Surrogate-model predictions

HfZrO4 (HZO) (space group Pc, No. 7), Sb–Mg defect pair (Sb_Zr–Mg_Hf), atomically ordered alloy
functional: ML-estimated HSE06
binding energy of the complex (positive means attraction) for (Mg_Hf–Sb_Zr)^+ from Mg_Hf^0 + Sb_Zr^+: 0.39 eV

monoclinic zirconia, Cl–Hf defect pair (Cl_i–Hf_Zr)
functional: ML-HSE06
binding energy of the complex (positive means attraction) for (Hf_Zr–Cl_i)^+ from Hf_Zr^0 + Cl_i^+: 0.04 eV

alpha-alumina (space group R-3c, No. 167), Si–S defect pair (Si_O–S_O)
functional: surrogate HSE06
binding energy of the complex (positive means attraction) for (S_O–Si_O)^- from S_O^0 + Si_O^-: 0.69 eV

monoclinic hafnium oxide, K–S defect pair (K_i–S_O)
functional: ML-estimated HSE06
binding energy of the complex (positive means attraction) for (S_O–K_i)^7+ from S_O^6+ + K_i^+: -1.09 eV

In2O3 (indium oxide) (space group Ia-3, No. 206), Ru interstitial migration, bixbyite, q=0
functional: ML-HSE06
migration barrier: 1.75 eV

monoclinic gallium oxide, F–Sc defect pair (F_i–Sc_Ga)
functional: surrogate HSE06
binding energy of the complex (positive means attraction) for (Sc_Ga–F_i)^- from Sc_Ga^0 + F_i^-: 0.59 eV

diamond cubic silicon (space group Fd-3m, No. 227), Sb–Pd defect pair (Sb_Si–Pd_Si)
functional: ML-predicted HSE06
remark: shallow levels aren't counted
ε(0/+) − E_v: 0.52 eV

4H-silicon carbide, Na–H defect pair (Na_i–H_i)
functional: estimated HSE06
binding energy of the complex (positive means attraction) for neutral pair from neutral constituents: 2.84 eV

hexagonal gallium nitride, Lu–Ca defect pair (Lu_Ga–Ca_Ga)
functional: ML-predicted HSE06
binding energy of the complex (positive means attraction) for (Ca_Ga–Lu_Ga)^+ from Ca_Ga^+ + Lu_Ga^0: 0.08 eV

tetragonal SrTiO3 (space group I4/mcm), vacancy of Sr next to interstitial Li
functional: surrogate HSE06
binding energy of the complex (positive means attraction) for neutral pair from neutral constituents: 3.35 eV

beta-Si3N4 (space group P63/m), Se on N's site next to Zr on Si's site
functional: ML-HSE06
binding energy of the complex (positive means attraction) for neutral pair from neutral constituents: 1.58 eV

wurtzite aluminum nitride (space group P6_3mc, No. 186), Ni–Nb defect pair (Ni_Al–Nb_Al)
functional: ML-predicted HSE06
binding energy of the complex (positive means attraction) for neutral pair from neutral constituents: 3.21 eV

α-quartz silica, vacancy–Be defect pair (V_O–Be_Si)
functional: ML-predicted HSE06
binding energy of the complex (positive means attraction) for (Be_Si–V_O)^+ from Be_Si^- + V_O^2+: 4.19 eV